Neural-network predictions

formula; symmetry; case; theory; result
LaMnCoO4; P-1, #2; -; ML-r²SCAN; mean field temperature 428 K
K4Ba2GeP4; Cc, #9; point defect Ba_i; ML-r2SCAN, against HSE06's band edges; defect's deepest level, from the nearer band edge 0.410 eV
La23Mg4Rh7; P6_3mc, #186; -; ML-r²SCAN; interband ε2 (3 eV) 10.6
Sc3MgAlTe7; P6_3, #173; -; ML-r2SCAN+rVV10; universal anisotropy index 0.213
Ca2TmHgS4; P2/m, #10; -; ML-r²SCAN; interband ε2 (2 eV) 0.81
V3AlN; Cmcm, #63; -; ML-r²SCAN; Debye temperature of the mean phonon frequency 628 K
Sb2SiS6; C2/c, #15; -; ML-r²SCAN; cohesive energy 3.45 eV/atom
ZnCuAl; Imma, #74; -; ML-r²SCAN; states at the Fermi level 0.194 per eV per atom